These calculated values have been blurred a little, so none is exact

## monoclinic HfO2, La substituting for Hf directly beside one Si atom in place of a host Hf atom
approximate HSE06 results
remark: some electrons of La_Hf–Si_Hf(-3) may be the host's own; some electrons of Si_Hf(-2) may be the host's own
charge-conserving binding energy for La_Hf(-1) + Si_Hf(-2) → La_Hf–Si_Hf(-3): -0.01 eV

## monoclinic ZrO2, F on O's site next to interstitial H
approximate HSE06 results
binding energy (positive if they attract) (F_O(+1) + H_i(-1) → F_O–H_i(0)): 0.32 eV

## wurtzite AlN, Hf substituting for Al in the first coordination shell of Si substituting for Al
approximate HSE06 results
stabilization energy of the pair in Hf_Al(+1) + Si_Al(+1) → Hf_Al–Si_Al(+2): -0.14 eV

## β-Ga2O3 (C2/m), Ca_Ga-Hf_Ga pair
approximate HSE06 results
binding energy for all-neutral constituents: 4.04 eV

## 4H-SiC, complex of As at a site normally held by Si and B occupying one C site at nearest-neighbour separation
approximate HSE06 results
transition level for +1/0 relative to the VBM: -0.11 eV